Surrogate-model predictions

Crystal; Theory; Remark; Work of separation [J/m²]
Ta2O5(110) (B-type pentoxide type) with an Ag(001) overlayer; ML-estimated r²SCAN+rVV10; this method failed a lab check: a work of adhesion's change between two substrates; 0.82
tetragonal ZrAl3(101) with a cubic Nb(110) overlayer; ML-estimated r²SCAN+rVV10; -; 3.6
monoclinic SrNb2O6(101) with a hexagonal La(0001) overlayer; ML-estimated r²SCAN+rVV10; this method failed a lab check: work of separation; 1.75
rhombohedral Y2C(0001) with a cubic Nb3Te(111) overlayer; ML-estimated r²SCAN+rVV10; -; 2.21
Fm-3m Al(111) on I4/mmm CaO2(001); ML-estimated r²SCAN+rVV10; this method failed a lab check: work of separation; 7.97
rhombohedral Sr3P2O8(01-12) with a cubic Nb3Sn(110) overlayer; ML-estimated r²SCAN+rVV10; this method failed a lab check: work of separation; 1.51
cubic ZrN(100) with a tetragonal Ta4N5(001) overlayer; ML-estimated r²SCAN+rVV10; -; 2.83
cubic Co2MnGa(110) with a hexagonal Zr3Al3C5(0001) overlayer; ML-estimated r²SCAN+rVV10; -; 3.34
P63mc ZnS(10-10) [4H polytype] on Cmc21 BaZnF4(010); ML-estimated r²SCAN+rVV10; -; 0.48
P63/mmc Ti2AlN(0001) on P42/mnm TaO2(100); ML-estimated r²SCAN+rVV10; -; 4.39
orthorhombic Rb2S3(010) with an orthorhombic ZnGeN2(010) overlayer; ML-estimated r²SCAN+rVV10; -; 0.72
trigonal Nd2O3(01-11) with a rhombohedral Bi4Se3(0001) overlayer; ML-estimated r²SCAN+rVV10; this method failed a lab check: work of separation; 0.51
monoclinic SrGa4O7(110) with a hexagonal PtSb(10-10) overlayer; ML-estimated r²SCAN+rVV10; this method failed a lab check: work of separation; 0.95
Pnma HfSi(210) on P42/mnm MgSb2O6(001); ML-estimated r²SCAN+rVV10; this method failed a lab check: work of separation; 3.43
orthorhombic Ca3Ti2O7(100) with a cubic CoAl(110) overlayer; ML-estimated r²SCAN+rVV10; this method failed a lab check: work of separation; 0.96
orthorhombic CuSe2(001) with an orthorhombic NiB(111) overlayer; ML-estimated r²SCAN+rVV10; -; 1.54
hexagonal WN(10-10) with a hexagonal Ti2AlN(10-10) overlayer; ML-estimated r²SCAN+rVV10; -; 2.12
Pm-3n V3Sb(111) on Im-3m Fe(110); ML-estimated r²SCAN+rVV10; -; 4.6
cubic ScSb(100) with a tetragonal CoGa3(001) overlayer; ML-estimated r²SCAN+rVV10; -; 1.67
tetragonal Pb2ZrTiO6(110) [perovskite (100)] with a cubic NbFeSb(100) overlayer; ML-estimated r²SCAN+rVV10; -; 1.76
tetragonal Gd2BiO2(001) with a cubic YSe(100) overlayer; ML-estimated r²SCAN+rVV10; -; 1.89
hexagonal NaO(10-10) with an orthorhombic PtGe2(110) overlayer; ML-estimated r²SCAN+rVV10; this method failed a lab check: work of separation; 0.98
Pm-3m LaMg(100) on P41212 SiO2(001); ML-estimated r²SCAN+rVV10; this method failed a lab check: work of separation; 2.91
tetragonal CaZnF4(001) with a tetragonal NbGa3(112) overlayer; ML-estimated r²SCAN+rVV10; this method failed a lab check: work of separation; 0.85